Surrogate-model predictions

formula & symmetry & system & method & remark & result \\
\hline
4H-SiC & - & F_{i}-Fe_{i} pair & ML-predicted HSE06 & shallow levels aren't counted & transition level above valence band (0/-1) 2.68 eV \\
monoclinic HfO2 & P21/c & Be on Hf's site next to C on O's site & ML-HSE06 & shallow levels aren't counted & transition level above valence band (+2/0) 3.51 eV \\